Estimates for ideal, clean interfaces

| formula | method | remark | work of separation [J/m²] |
|---|---|---|---|
| Cr(110) on La$_{2}$SiO$_{5}$(100) (X1 oxyorthosilicate type) | ML-r2SCAN+rVV10 | this method failed a lab check: a work of adhesion's change between two substrates | 1.41 |
| Pm-3m Ba3SnO(111) on P-6m2 MoP(0001) | ML-r2SCAN+rVV10 | - | 2.22 |
| Fm-3m Rh(100) on P63/mmc Ti(10-10) | ML-r2SCAN+rVV10 | - | 6.27 |
| TiAl(001) [P4/mmm] deposited on MgMoN$_{2}$(10-12) [P6$_{3}$/mmc] | ML-r2SCAN+rVV10 | this method failed a lab check: work of separation | 5.33 |
| Si(100) [Fd-3m] deposited on Mg$_{2}$Ge(111) [Fm-3m] | ML-r2SCAN+rVV10 | - | 1.33 |
| LuIr$_{2}$(100) [Fd-3m] deposited on Cr$_{5}$B$_{3}$(001) [I4/mcm] | ML-r2SCAN+rVV10 | - | 5.1 |
| Fm-3m Fe3Al(100) on C2/m Pt3Si(11-1) | ML-r2SCAN+rVV10 | - | 4.29 |
| SrO(100) [Fm-3m] deposited on Sb$_{2}$Te$_{2}$Se(0001) [R-3m] | ML-r2SCAN+rVV10 | - | 0.39 |
| TaSb$_{2}$(10-1) [C2/m] deposited on Mo$_{5}$Si$_{3}$(110) [I4/mcm] | ML-r2SCAN+rVV10 | - | 2.17 |
| InS(100) [Pnnm] deposited on MgAl$_{2}$O$_{4}$(100) [Fd-3m] | ML-r2SCAN+rVV10 | - | 1.13 |
| HfSi$_{2}$(021) [Cmcm] deposited on PdTe$_{2}$(0001) [P-3m1] | ML-r2SCAN+rVV10 | - | 1.06 |
| HfRu(100) [Pm-3m] deposited on Ta$_{2}$B(101) [I4/mcm] | ML-r2SCAN+rVV10 | - | 5.47 |
| Cu(001) on MgB-terminated MgB$_{2}$(10−14) (aluminium diboride type) | ML-r2SCAN+rVV10 | this method has passed no lab check, and failed one on pairs that react | 2.78 |
| Nb(110) [Im-3m] deposited on BaPd(111) [Cmcm] | ML-r2SCAN+rVV10 | - | 2.11 |
| Dy(0001) [P6$_{3}$/mmc] deposited on LuPO$_{4}$(100) [I4$_{1}$/amd] | ML-r2SCAN+rVV10 | this method failed a lab check: work of separation | 1.32 |
| Fe$_{3}$Si(110) [Fm-3m] deposited on Cu(110) [Fm-3m] | ML-r2SCAN+rVV10 | - | 3.37 |
| TlBiTe2(10-14) covered by BaNiO3(11-20) | ML-r2SCAN+rVV10 | - | 0.8 |
| Ba$_{2}$NF(0001) [R-3m] deposited on ZnSe(111)B [F-43m] | ML-r2SCAN+rVV10 | - | 0.71 |
| CaSb$_{2}$O$_{6}$(11-20) [P-31m] deposited on BaI$_{2}$(001) [Pnma] | ML-r2SCAN+rVV10 | - | 0.66 |
| As$_{2}$Te$_{3}$(100) [C2/m] deposited on KAlF$_{4}$(102) [P4/mbm] | ML-r2SCAN+rVV10 | - | 0.17 |
| Hf$_{3}$AlN(021) [Cmcm] deposited on ThSe(100) [Fm-3m] | ML-r2SCAN+rVV10 | - | 1.83 |
| Pt$_{6}$Si$_{5}$(001) [P2$_{1}$/m] deposited on Ti$_{2}$AlN(10-10) [P6$_{3}$/mmc] | ML-r2SCAN+rVV10 | - | 2.76 |
| TiIr$_{3}$(100) [Pm-3m] deposited on BaO(100) [Fm-3m] | ML-r2SCAN+rVV10 | this method failed a lab check: work of separation | 2.07 |
| BaNbO$_{3}$(100) [Pm-3m] deposited on MoO$_{2}$(010) [P2$_{1}$/c] | ML-r2SCAN+rVV10 | - | 2.02 |
| MoO$_{2}$(001) [P4$_{2}$/mnm] deposited on Fe$_{2}$O$_{3}$(10-11) [R-3c] | ML-r2SCAN+rVV10 | this method failed a lab check: work of separation | 2.12 |
| Pmmn Cu3Ge(001) on Fd-3m LaNi2(100) | ML-r2SCAN+rVV10 | - | 2.71 |
| P4mm BaTiO3(210) on I-42d CdSnAs2(110) | ML-r2SCAN+rVV10 | - | 0.85 |
| MnPd(001) [P4/mmm] deposited on Tm(0001) [P6$_{3}$/mmc] | ML-r2SCAN+rVV10 | - | 3.26 |
| P-3m1 La2O2Se(0001) on P63mc PbI2(0001) [4H polytype] | ML-r2SCAN+rVV10 | - | 0.22 |
| Cmcm SrSn(010) on P21/m TaS3(10-1) | ML-r2SCAN+rVV10 | - | 0.92 |
| TaP(101) [I4$_{1}$md] deposited on Ag$_{3}$Sn(021) [Pmmn] | ML-r2SCAN+rVV10 | - | 2.01 |
| YGa$_{2}$(10-11) [P6/mmm] deposited on TmOI(001) [P4/nmm] | ML-r2SCAN+rVV10 | this method failed a lab check: work of separation | 0.47 |